| Crystal | Space group | System | Theory | IP [eV] |
|---|---|---|---|---|
| AgCdScSe3 | Cm | (010) surface, from the bulk band edges | ML-r2SCAN+rVV10 | 5.58 |
| LiSr2Zn2As3 | P63/mmc | (10-10) surface, from the bulk band edges | ML-r2SCAN+rVV10 | 3.16 |
| ZnGeAsP | I2$_{1}$2$_{1}$2$_{1}$ | (110) surface plane, from the bulk band edges | ML-hybrid DFT (HSE06) | 5.39 |
| C9H18ClNO2 | P21 | (30-1) surface, from the bulk band edges | ML-hybrid DFT (HSE06) | 6.81 |